Surrogate-model predictions

formula & theory & remark & work of separation [J/m2] \\
\hline
Pm$\bar{3}$m ZrIr$_3$ (111) deposited on R$\bar{3}$m NaRhO$_2$ (0001) & ML-r2SCAN+rVV10 & this method failed a lab check: work of separation & 0.97 \\
Fm$\bar{3}$m Ir (110) deposited on R$\bar{3}$m RbLaSe$_2$ (10$\bar{1}$4) & ML-r2SCAN+rVV10 & this method failed a lab check: work of separation & 1.65 \\
Pm$\bar{3}$m HoMg (100) deposited on P$\bar{3}$m1 Rb$_2$PtC$_2$ (10$\bar{1}$0) & ML-r2SCAN+rVV10 & this method failed a lab check: work of separation & 0.69 \\
P6$_3$/mmc TaS$_2$ (0001) deposited on Pm$\bar{3}$m SrHg (100) & ML-r2SCAN+rVV10 & - & 2.41 \\
Pnma MoO3(100) on Fm-3m LaP(100) & ML-r2SCAN+rVV10 & - & 0.88 \\
P$\bar{3}$m1 TiTe$_2$ (0001) deposited on P6$_3$/mmc CuS (0001) & ML-r2SCAN+rVV10 & - & 0.99 \\
Ir (111)–Si-terminated W$_5$Si$_3$ (110) interface & ML-r2SCAN+rVV10 & this method has passed no lab check, and failed one on pairs that react & 4.28 \\
R-3c LaCuO3(11-20) on P63/mmc Ti(10-11) & ML-r2SCAN+rVV10 & - & 8.02 \\
P6$_3$/mmc Sr (0001) deposited on Pm$\bar{3}$m ErMg (110) & ML-r2SCAN+rVV10 & - & 1.27 \\
Fm$\bar{3}$m ScB$_{12}$ (111) deposited on R$\bar{3}$c Fe$_2$O$_3$ (0001) & ML-r2SCAN+rVV10 & this method failed a lab check: work of separation & 2.38 \\
Fd$\bar{3}$m LaPt$_2$ (100) deposited on Fm$\bar{3}$m PbSe (100) & ML-r2SCAN+rVV10 & this method failed a lab check: work of separation & 1.42 \\
Fd$\bar{3}$m HfW$_2$ (100) deposited on Pnma IrGe (011) & ML-r2SCAN+rVV10 & - & 4.66 \\
Pm$\bar{3}$m BaNbO$_3$ (110) deposited on Fm$\bar{3}$m K$_2$Te (110) & ML-r2SCAN+rVV10 & this method failed a lab check: work of separation & 0.82 \\
P6$_3$/mmc Er (0001) deposited on Pm$\bar{3}$m TmTl (100) & ML-r2SCAN+rVV10 & - & 2.64 \\
I4$_1$md TaAs (103) deposited on Cmcm DyCl$_3$ (010) & ML-r2SCAN+rVV10 & this method failed a lab check: work of separation & 0.22 \\
Cmcm V$_2$B$_3$ (010) deposited on I4/mmm Sr$_4$P$_2$O (101) & ML-r2SCAN+rVV10 & this method failed a lab check: work of separation & 1.44 \\